Estimates, from a fitted model

compound | ML-estimated ε_0
YbTiPO6 | 16.2
Sr4GdBi3O10 | 19.6
NdTiPO6 | 18.3
Mg3Ca3Te2O10 | 10.1
RbCu4Cl9 | 6.2
YSnPO6 | 10.7
Sr6Ru2N6O | 16.5
Ba1.92Sr0.08HoNbCe0.018O6.036 | 39.9
MgHO3 | 6.4
BBr3O6 | 5.8
Hg0.9Co0.1Br2 | 10.3
Sb(BS2)3 | 10.7
Mg0.1Cd0.9O | 15.6
Cs2Cd3Ge5O14 | 8.4
Li14As2N6O3 | 9.8
BaGeTeO6 | 9.3
Cs3Zr2F11 | 6.9
Sr4EuFe3O10 (Cm) | 19.2
Be2Te3O8 | 13.3
CaZr0.998Cr0.002S3 | 39.1
Ba2Ce0.016YNb0.9Sb0.1O6.032 | 38.4
CoTa2Sr3O9 | 26.4
Ca8Y2Bi8O23 | 23.4
Sr2TiGeO6 | 40.3